The reference value for the ML-estimated static dielectric constant of the lutetium iron sulfide LuFe2S4 is 17.9.

ML-estimated dielectric constant (the niobium cadmium oxide Nb2CdO6): 26.9

We take the ML-estimated static dielectric constant of TbRuTaO6 to be 20.

One useful number: the lanthanum calcium manganese oxide La0.21Ca0.79MnO3 has an ML-estimated static relative permittivity of 40.